Output of a DFT surrogate for materials that may not exist (not calculations):

With ML-r²SCAN with HSE06 band edges, we obtain for LuSi on top of GaAs(100) (remark: this method failed a lab check) an n-type Schottky barrier height of 0.36 eV.
With ML-r²SCAN with HSE06 band edges, we obtain for NbB₂ on top of Si(100) (remark: this method failed a lab check) an n-type Schottky barrier height of 0.44 eV.
Calculations on Sc₂Pt on top of AlGaN₂(0001̄) with ML-r²SCAN with HSE06 band edges (remark: this method failed a lab check) yield an n-type Schottky barrier height of 1.59 eV.
With ML-r²SCAN with HSE06 band edges, we obtain for V₃Pt on top of ZnO(0001̄) (remark: this method failed a lab check) an n-type Schottky barrier height of 0.25 eV.
With ML-r²SCAN with HSE06 band edges, we obtain for AuPb₂ on top of 4H-SiC(0001̄) (remark: this method failed a lab check) an n-type Schottky barrier height of 1.55 eV.
With ML-r²SCAN with HSE06 band edges, we obtain for TaV₂ on top of SiGe(100) (remark: this method failed a lab check) an n-type Schottky barrier height of 0.61 eV.
With ML-r²SCAN with HSE06 band edges, we obtain for Ca5Ge3 on AlGaN2(10-10) (remark: this method failed a lab check) an n-type Schottky barrier height of 1.94 eV.
Calculations on NiBi₂ on top of ZnS(001) with ML-r²SCAN with HSE06 band edges (remark: this method failed a lab check) yield an n-type Schottky barrier height of 1.54 eV.